Estimated by a model fitted to DFT

ML-predicted HSE06 run on diamond (C), Ga on C's site next to O on C's site finished: neutral binding energy = 5.39 eV
ML-HSE06 run on monoclinic HfO2, B_Hf-V_Hf complex finished: reaction energy gain for B_Hf(-1) + v_Hf(-2) → B_Hf–v_Hf(-3) = 1.06 eV
ML-HSE06 run on 4H-SiC, Ge on Si's site next to Sb on Si's site finished: pair binding energy (Ge_Si(0) + Sb_Si(+1) → Ge_Si–Sb_Si(+1)) = -0.07 eV
ML-predicted HSE06 run on cubic BAs (F-43m), In on B's site next to interstitial H finished: stabilization energy of the pair in In_B(0) + H_i(+1) → In_B–H_i(+1) = 0.39 eV
ML-predicted HSE06 run on zinc-blende SiGe (F-43m), complex of C occupying one Ge site and Be on the Si sublattice at nearest-neighbour separation, an ordered alloy finished: complex binding energy, Be_Si(-2) + C_Ge(0) → Be_Si–C_Ge(-2) = 0.15 eV
ML-HSE06 run on beta-Si3N4 (P63/m), C substituting for Si and Sr on the Si sublattice side by side finished: binding energy of the complex formed via C_Si(0) + Sr_Si(-2) → C_Si–Sr_Si(-2) = 1.38 eV
ML-estimated HSE06 run on silicon, nearest-neighbour pair of Ni at an interstitial site and a single C interstitial finished: energy gain upon C_i(-1) + Ni_i(0) → C_i–Ni_i(-1) = 0.92 eV
ML-HSE06 run on zinc-blende InP, complex of the V_P defect and F substituting for P at nearest-neighbour separation finished: neutral binding energy = 1.04 eV
surrogate HSE06 run on bixbyite Y2O3, P on Y's site next to Si on Y's site finished: binding energy when E_F lies at the conduction band's bottom = 0.72 eV
estimated HSE06 run on α-Al2O3 (R-3c), Fe interstitial with the V_O defect as its nearest neighbour finished: binding energy (positive if they attract) (v_O(+2) + Fe_i(+2) → v_O–Fe_i(+4)) = -0.91 eV
ML-estimated HSE06 run on wurtzite ZnO (P63mc), Cd_Zn-Hf_Zn pair finished: complex binding energy with E_F at mid-gap = 0.12 eV
estimated HSE06 run on zinc-blende GaAs (F-43m), F at an interstitial site immediately neighbouring substitutional I on the As site finished: energy released by the reaction I_As(+2) + F_i(-1) → I_As–F_i(+1) = 0.84 eV
surrogate HSE06 run on ceria (CeO2), Be on Ce's site next to Ca on Ce's site finished: energy gain upon Be_Ce(-2) + Ca_Ce(-2) → Be_Ce–Ca_Ce(-4) = -0.1 eV
surrogate HSE06 run on α-quartz SiO2, C on O's site next to Te on O's site finished: binding energy of the complex formed via C_O(+2) + Te_O(0) → C_O–Te_O(+2) = 2.8 eV
surrogate HSE06 run on alpha-Ge, Ag_Ge substitution paired with B at a Ge site finished: complex binding energy for total charge -1 = 0.14 eV
ML-predicted HSE06 run on hexagonal La2O3 (P-3m1), complex of Mn in place of one La atom and Si substituting for O finished: binding energy (positive if they attract) (Mn_La(0) + Si_O(+4) → Mn_La–Si_O(+4)) = 2.4 eV
ML-HSE06 run on tungstenite (WS2) (P63/mmc), substitutional Se on the S site as a nearest neighbour of one Sn atom in place of a host W atom finished: complex binding energy with E_F at the conduction band's bottom = -0.1 eV
estimated HSE06 run on Hf0.5Zr0.5O2 in hafnia's polar orthorhombic form, with Hf and Zr in alternate (001) planes, Re on Hf's site next to interstitial Hf finished: binding energy with pair and constituents neutral = 2.07 eV
ML-estimated HSE06 run on zinc-blende GaP, Al_Ga-In_Ga pair finished: binding energy for Al_Ga(0) + In_Ga(0) → Al_Ga–In_Ga(0) = 0.02 eV
ML-predicted HSE06 run on bixbyite In2O3, silver replacing an indium atom next to iron on the indium site finished: binding energy of the +2 complex = 0.04 eV
ML-HSE06 run on zinc-blende AlAs (F-43m), V_Al vacancy paired with the aluminum vacancy finished: binding energy (positive if they attract) (v_Al(-2) + v_Al(-1) → v_Al–v_Al(-3)) = 0.1 eV
ML-predicted HSE06 run on Cu2O (Pn-3m), nearest-neighbor pair of a Mn interstitial and a F_i interstitial finished: binding energy of the complex formed via F_i(-1) + Mn_i(+2) → F_i–Mn_i(+1) = 1.49 eV
surrogate HSE run on CuAu-I ordered InGaAs2 (P-4m2), Hf substitutional on Ga paired with a vanadium interstitial, an ordered alloy finished: binding energy Eb (positive = bound) for (Hf(Ga)-vanadium(i))^••• formed from Hf(Ga)^• + vanadium(i)^•• = -0.38 eV
surrogate HSE06 run on wurtzite GaN (P63mc), one Mg atom in place of a host Ga atom as a nearest neighbour of the V_N defect finished: binding energy of the +2 complex = 1.63 eV
ML-predicted HSE06 run on β-Ga2O3 (C2/m), 1NN complex of one Be atom in place of a host Ga atom with O at an interstitial site finished: binding energy (positive if they attract) (between neutral defects) = 1.58 eV
surrogate HSE06 run on zinc-blende ZnTe, S_Te substitutional defect next to a single Ta atom replacing Zn finished: pair binding energy for a Fermi level at the conduction band's bottom = 0.36 eV
surrogate HSE06 run on crystalline InGaZnO4, with Ga and Zn ordered in rows, Mn_Zn-Ta_In pair finished: binding energy with pair and constituents neutral = 0.07 eV
surrogate HSE06 run on monoclinic ZrO2, nearest-neighbor pair of a K atom at an interstitial site and Cd in place of one Zr atom finished: binding energy (Fermi level at the host's own trapped hole's level) = 0.25 eV
ML-estimated HSE06 run on h-BN (P63/mmc), F on N's site next to P on B's site finished: stabilization energy of the pair in F_N(+1) + P_B(+1) → F_N–P_B(+2) = 1.7 eV
ML-estimated HSE06 run on quartz-type GeO2, complex of chlorine replacing an oxygen atom and interstitial fluorine finished: E_B (neutral) = 4.85 eV
ML-HSE06 run on hafnon, HfSiO4, copper atom occupying a silicon site paired with a vacancy on the hafnium site finished: energy gain upon Cu_Si(0) + v_Hf(+1) → Cu_Si–v_Hf(+1) = 1.6 eV